Output of a DFT surrogate for known or invented materials.

crystal, method, remark, low-frequency dielectric constant
amorphous Mo77Hf23 oxide, ML-DFT-r2SCAN, a learned potential made the glass, 12.5
amorphous Cu88Sc6Al6 oxide, ML-DFT-r2SCAN, a learned potential made the glass, 13.6
amorphous Nb31Zr30La21N18 oxide, ML-DFT-r2SCAN, a learned potential made the glass, 21.8
"non-crystalline Hf–Si–Se–S (10 at.% Hf, 19 at.% Si, 44 at.% Se and 27 at.% S)", ML-DFT-r2SCAN, a learned potential made the glass, 7.31
amorphous Al45W26Zr20La9 oxide, ML-DFT-r2SCAN, a learned potential made the glass, 12.8
"non-crystalline Si0.241C0.759:H (13 at.% H, mass density 2.248 g cm⁻³)", ML-DFT-r2SCAN, a learned potential made the glass, 11.9
"non-crystalline Ge–As–Se (41 at.% Ge, 10 at.% As and 49 at.% Se)", ML-DFT-r2SCAN, a learned potential made the glass, 16.0
amorphous Zn38Ga33W15Sn14 oxide, ML-DFT-r2SCAN, a learned potential made the glass, 13.0
amorphous Al52Na33Fe15 oxide, ML-DFT-r2SCAN, a learned potential made the glass, 8.1
"non-crystalline Ge–As–Se–S (12 at.% Ge, 19 at.% As, 32 at.% Se and 37 at.% S)", ML-DFT-r2SCAN, a learned potential made the glass, 7.7
non-crystalline ZrZnTeNbOx (Zr:Zn:Te:Nb = 83:10:4:3), ML-DFT-r2SCAN, a learned potential made the glass, 23.4
non-crystalline Sn0.46Zn0.23W0.16La0.15Ox, ML-DFT-r2SCAN, a learned potential made the glass, 16.3
"non-crystalline As–Te–Se (13 at.% As, 19 at.% Te and 68 at.% Se)", ML-DFT-r2SCAN, a learned potential made the glass, 14.6
non-crystalline Pb0.61Al0.39Ox, ML-DFT-r2SCAN, a learned potential made the glass, 15.9
non-crystalline Si0.64Ca0.26Zr0.1Ox, ML-DFT-r2SCAN, a learned potential made the glass, 7.45
non-crystalline TiYSiOx (Ti:Y:Si = 80:13:7), ML-DFT-r2SCAN, a learned potential made the glass, 26.3
non-crystalline LuTiOx (Lu:Ti = 94:6), ML-DFT-r2SCAN, a learned potential made the glass, 15.8
"non-crystalline Ge–P–Se (18 at.% Ge, 5 at.% P and 77 at.% Se)", ML-DFT-r2SCAN, a learned potential made the glass, 8.1
"non-crystalline Si-Sr-O-N (cation ratio Si:Sr = 52:48, N/(N+O) = 0.68)", ML-DFT-r2SCAN, a learned potential made the glass, 12.1
amorphous Hf73Zr17Ti10 oxide, ML-DFT-r2SCAN, a learned potential made the glass, 20.7
non-crystalline Zn0.34W0.3In0.21Zr0.15Ox, ML-DFT-r2SCAN, a learned potential made the glass, 15.0
amorphous Te66Sc34 oxide, ML-DFT-r2SCAN, a learned potential made the glass, 17.8
non-crystalline In0.65Sn0.27Ge0.08Ox, ML-DFT-r2SCAN, a learned potential made the glass, 15.3
non-crystalline Sn0.47Ga0.38Zn0.09Hf0.06Ox, ML-DFT-r2SCAN, a learned potential made the glass, 13.9